Within ML-r²SCAN, NXeF7 (P21/c, #14) is found to have a r2SCAN-calculated ε_inf of 2.35.
Within ML-HSE06, ordered Ba0.2Sr0.8S (P63/mmc, #194) is found to have a predicted energy band gap of 3.26 eV.
a RbI(100) [Fm-3m]/ZnAl2S4(100) [Fd-3m] stack was studied in ML-r2SCAN+rVV10 with HSE06 band edges, where its ΔE_v (RbI relative to ZnAl2S4) equals 0.96 eV.
Within ML-r2SCAN+rVV10, K(110) on KBr(001) (rock salt structure) (remark: this method failed a lab check) is found to have an ideal work of separation of 0.19 J/m2.
Fr2HgO2 (P42/mnm) was studied in ML-r2SCAN+U, where its B_0 equals 23.2 GPa.
Ir(001) on a rock salt-structured NbN(001) substrate was studied in ML-r2SCAN+rVV10 (remark: this method failed a lab check), where its ideal work of separation equals 3.98 J/m2.
Mg3NTe (210) (Pm-3m, #221) was studied in ML-r²SCAN, where its work function equals 3.41 eV.
The (01-12) surface of Co5Ga4Te2 (R-3m) was studied in ML-RPBE, where its ΔE_N (RPBE) equals 0.61 eV.
Within an ML model of a learned potential, amorphous Ta64Si20Sc16 oxide is found to have a density of 5.59 g/cc.
O-terminated diamond(100) with an IrSi overlayer was studied in ML-r²SCAN, where its interfacial energy γ equals -1.01 J/m2.
Within ML-r²SCAN, Y3Fe2C2Mg3 (I4/mmm, #139) is found to have a G of 47.2 GPa.
Within ML-r²SCAN, a neutral Mn vacancy in Sr4Mn2O7 (P21/c) (Mn-rich) is found to have an E_f of 5.54 eV.